Predictions of a model fitted to DFT for known or invented materials

Crystal  Symmetry  System  Method  Surface energy per unit area [J/m^2]
Cu1 Se1 W1  Pnma, #62  (101) surface  ML-DFT (r2SCAN)  0.4
In1 Li1 Se1 Sn1  I2_12_12_1, #24  (011) surface  ML-r2SCAN+rVV10  0.5
At1 Ca2 K1 O6  R3, #146  (10-11) surface  ML-DFT (r2SCAN)  0.7
Fe2Cu2Al  I4/mmm  (107) surface  ML-DFT (r2SCAN)  2.0
C1 Sc2 Ti1 Zn1  P4/mmm, #123  (100) surface  ML-DFT (r2SCAN)  1.7
La1 Lu3 Np4 O16  P-4m2, #115  (111) surface  ML-DFT (r2SCAN)  0.9
Bi2 Cd1 Ni2 Zn1  I4/mmm, #139  (301) surface  ML-DFT (r2SCAN)  0.7
Rb8La7TlSe28O4  C2/c  (110) surface  ML-DFT (r2SCAN)  0.3
Cs2Ag2BeAs2  C2/m  (001) surface  ML-DFT (r2SCAN)  0.2
B19 Ti2NiCu  Pmm2, #25  (001) surface  ML-DFT (r2SCAN)  2.0
Al1 Ba1 F6 Na1  P-1, #2  (001) surface  ML-DFT (r2SCAN)  0.4
Be1 Fe3 Pd2  P4/mmm, #123  (114) surface  ML-DFT (r2SCAN)  2.0
Cu1 K4 O7 Si2  P-1, #2  (01-1) surface  ML-DFT (r2SCAN)  0.4
Nb4Ru  I4/m  (121) surface  ML-DFT (r2SCAN)  2.4
ZrFe4Ga  F-43m  (111) surface  ML-DFT (r2SCAN)  2.0
Cs1 O2 Sc1  I-42d, #122  (101) surface  ML-DFT (r2SCAN)  0.9